1. ScTiH (space group #129): ML-r2SCAN Young's modulus 108 GPa
2. C5H11PNp2F4 (space group #2): ML-r2SCAN+rVV10 Young's modulus 35.7 GPa
3. Na2La2Mn2InO10 (space group I4/mmm): ML-r2SCAN Young's modulus 187 GPa
4. Rh2ZrAl (space group I4/mmm): ML-r2SCAN Young's modulus 211 GPa
5. BaCa11Ga14Cu14 (space group #127): ML-r2SCAN Young's modulus 77 GPa
6. KMnBr3 (space group Pnma): ML-r2SCAN+U+rVV10 Young's modulus 33.2 GPa
7. Cs3ErTe3 (space group #12): ML-r2SCAN Young's modulus 11.0 GPa
8. NaY3Bi4Se4Br3 (space group #123): ML-r2SCAN+rVV10 Young's modulus 45.7 GPa